Estimated by a model fitted to DFT

## monoclinic HfO2 (space group P21/c), Lu on the Hf site beside Ag in place of one Hf atom
estimated HSE06 results
remark: shallow levels aren't counted
transition level above valence band (-3/-4): 2.34 eV